In(001)/WSSe monolayer (Se side down) junction | ML-r2SCAN+rVV10 | work of separation without relaxation: 0.4 J/m2
In(101)/InSe monolayer junction | ML-r2SCAN+rVV10 | work of separation without relaxation: 0.4 J/m2
PtTe/BiOCl monolayer junction | ML-r2SCAN+rVV10 | work of separation without relaxation: 0.2 J/m2
ZrSiSe/PtTe2 monolayer junction | ML-r2SCAN+rVV10 | work of separation without relaxation: 0.3 J/m2
monolayer h-BN on Cu3Au(111) | ML-r2SCAN+rVV10 | work of separation without relaxation: 0.4 J/m2
Pt(111)/WSe2 monolayer junction | ML-r2SCAN+rVV10 | work of separation without relaxation: 0.9 J/m2
Sn(100)/MoSi2N4 monolayer junction | ML-r2SCAN+rVV10 | work of separation without relaxation: 0.3 J/m2
PtTe2/WSi2N4 monolayer junction | ML-r2SCAN+rVV10 | work of separation without relaxation: 0.3 J/m2